Values estimated by a neural network:

At the ML-r²SCAN level, hexagonal Zr5Ga6Ge4Rh3 (P6_3/mmc) shows a resistivity × MFP along the best axis of 30.1 ×10⁻¹⁶ Ω m².
At the ML-r²SCAN+rVV10 with HSE06 band edges level, Bi vacancy in Mg3BiAs2P (C2/m) (in the growth that favours it most) (remark: further charges may be stable) shows a formation energy E_f of the defect with charge +2 for a Fermi level at the top of the valence band of 1.55 eV.
At the ML-r²SCAN level, monoclinic Y2Cu2Ge3 (C2/m) shows a spin polarization of the current of 10 %.
According to ML-r²SCAN, orthorhombic La5Co2Zn2 (Pbam) has a ħω_p (max) of 1.95 eV.